Approximate values from a learned model for materials that may not exist (not simulated directly)

Zr6ScTe (space group P4/mmm)
functional: ML-r2SCAN
reflectance (450 nm): 53 %

Co5Zn2SiB2 (space group P4/mbm)
functional: ML-r2SCAN
resistivity times mean free path: 24 ×10⁻¹⁶ Ω m²

Cr3(V2O7)2 (space group Aem2)
functional: ML-r2SCAN+U
log moment slope with log volume: 0.2

Zn3MnTe4 (space group Pmm2)
functional: ML-r2SCAN+rVV10
cohesive energy: 2.8 eV/atom